# Output of a DFT surrogate for materials that may not exist (not first-principles results)

monoclinic GeAs3Pb2Au3S12 in P2/c by ML-DFT-r2SCAN => predicted band gap with SOC 1.44 eV
monoclinic LaHfO2(AsO4) in P21/c by ML-r2SCAN+rVV10 => average volume per atom 13.5 Å3/atom